Surrogate-model predictions

When the Ti₅Al₂C₃(0001)/Ba₄As₂O(001) interface is calculated with ML-estimated r²SCAN+rVV10 (remark: this method failed a lab check: work of separation), the work of separation is 1.52 J/m².

We ran ML-estimated r²SCAN+rVV10 on P4/mmm TiAl(101) on P41212 SiO2(101) (remark: this method failed a lab check: work of separation) and found that its work of separation is 2.71 J/m².

When I4/mcm Hf2Si(001) on I41/amd WB(001) is calculated with ML-estimated r²SCAN+rVV10, the work of separation is 4.72 J/m².

When the GeAsSe(001)/ZnSiN₂(010) interface is calculated with ML-estimated r²SCAN+rVV10, the work of separation is 0.65 J/m².